{"formula": "orthorhombic potassium copper bismuth arsenide KCuBiAs", "sg": "Pna21, no. 33", "case": "temperature: 300", "xc": "ML-r²SCAN", "directionally averaged lattice thermal conductivity κl at 300 K for a monoisotopic composition (Peierls–Boltzmann equation, r2SCAN) [W m-1 K-1]": 0.7}